Machine-learning estimates for materials that may not exist (not calculations)

P42/mnm TiO2(110) on R-3m CuRhO2(01-12) was studied in ML-r2SCAN+rVV10 with HSE06 band edges, where its valence band offset of TiO2 with respect to CuRhO2 equals -1.91 eV.

P63/mmc SrCuAs(10-10) on Ibam SiS2(110), fit 2 was studied in ML-r2SCAN+rVV10 with HSE06 band edges, where its valence band offset of SrCuAs with respect to SiS2 equals 3.72 eV.

Within ML-r2SCAN+rVV10 with HSE06 band edges, hexagonal ZnO (10-10) covered by orthorhombic InGaN2 (100) [wurtzite (11-20)] is found to have a valence band offset of InGaN2 with respect to ZnO of 1.07 eV.

trigonal Ag2BaS2 (0001) covered by cubic ZnS (100) was studied in ML-r2SCAN+rVV10 with HSE06 band edges, where its valence band offset of ZnS with respect to Ag2BaS2 equals 0.06 eV.